ML-r2SCAN+rVV10 with HSE06 band edges gives AgYTe2 (001) on top of triclinic HfZrO4 (001) [baddeleyite (001)] an Ev(AgYTe2) - Ev(HfZrO4) of 3.52 eV.